Al4SrC2N2 (P4_2/m, no. 84) was studied in ML-r2SCANh, where its high-frequency dielectric constant ε_∞ equals 6.03. Within ML-r2SCAN, a neutral oxygen vacancy (V_O) in TiPbO4 (P2_1/c, no. 14) (oxygen-rich environment) is found to have a formation energy E_f of 1.54 eV. Within ML-r2SCAN+U, PdZnMg2Ba4O8 (P2, no. 3) is found to have an estimated E_gap of 1.75 eV. Cd3AsSe4Br (P63mc) was studied in ML-r2SCAN and r2SCAN+rVV10, where its static dielectric constant equals 12.5. Within ML-r2SCAN, CaLaAuGe (F-43m) is found to have a formation energy from the elements of -0.85 eV atom⁻¹. Within ML-PBEsol, Ru16Sn8Al7Ta (P4/nbm, no. 125) is found to have an intrinsic resistivity at 300 K of 8.6 μΩ cm. Within ML-r2SCAN with HSE06 band edges, a strontium atom occupying a silver lattice site (Sr_Ag) in HgAg2SiTe2S2 (C2, no. 5) (remark: further charges may be stable) is found to have a transition level ε(+1/0) measured from the VBM of 1.17 eV. A terbium atom occupying a tungsten lattice site (Tb_W) in WSn3O6 (C2/c, no. 15) was studied in ML-r2SCAN with HSE06 band edges (remark: further charges may be stable; 4f levels left out), where its acceptor ionization energy (0/−1) equals 0.60 eV. Within ML-HSE06, Sc3GaO (P-3m1) is found to have an estimated E_gap of 0.00 eV. Within ML-r2SCAN, Ag2W3Si5 (P4/nmm, no. 129) is found to have an estimated E_gap of 0.00 eV. GaCdSbS (R3m, no. 160) was studied in ML-r2SCAN, where its static dielectric constant equals 12.2. Within ML-r2SCAN, MgHfIrGa (Pmmm) is found to have an estimated E_gap of 0.00 eV. copper(II) aluminate (CuAl2O4) (I-4, no. 82) was studied in ML-r2SCAN+U, with HSE06's ε∞, where its static dielectric constant equals 7.5. Within ML-r2SCAN, LaN2Sn2 (I4/mmm, no. 139) is found to have an estimated E_gap of 0.00 eV. Within ML-r2SCAN+rVV10 with HSE06 band edges, Fe(110) bonded to C(110) (diamond structure) is found to have an n-type Schottky barrier of 4.03 eV. GaSb/Al0.875Ga0.125As0.4375Sb0.5625 grown on GaSb(001) was studied in ML-HSE06 with spin–orbit coupling (remark: this method failed a lab check), where its VBO (GaSb − Al0.875Ga0.125As0.4375Sb0.5625) equals 0.52 eV. Within ML-HSE06 with spin–orbit coupling, In0.25Al0.75As/AlAs on Al0.25Ga0.75P(110) (remark: this method failed a lab check) is found to have a VBO (In0.25Al0.75As − AlAs) of 0.30 eV. Mo(110)/monolayer InSe was studied in ML-r2SCAN+rVV10 with HSE06 band edges (remark: this method failed a lab check), where its n-type Schottky barrier equals 1.00 eV. Within ML-r2SCAN, the (21-30) surface of ScFe3Co2 (P6/mmm) is found to have a work function φ of 3.84 eV. Within ML-r2SCAN, an amorphous SiO2/HfO2 stack with an oxide layer whose cations are 75% phosphorus and 25% boron (remark: a learned potential made the glass; this method failed a lab check; the HfO2 is largely crystalline) is found to have a V_th shift of -0.428 V. Cd2CuBS4 (I-4, no. 82) was studied in ML-r2SCANh, where its formation energy from the elements equals -0.62 eV atom⁻¹. Within ML-r2SCAN+rVV10, bilayer InReTe4 (remark: this method failed a lab check) is found to have a W_sep of 0.337 J m⁻². AuPt6Cr (110) (P4/mmm, no. 123) was studied in ML-r2SCAN, where its work function φ equals 5.18 eV. Within ML-r2SCAN+rVV10, C18H14Br4O2 (P3m1, no. 156) is found to have a shear modulus μ of 5.4 GPa.